compound	space group	theory	plasma frequency [eV]
hexagonal TiVGeC	P6_3mc, No. 186	ML-r²SCAN	4.29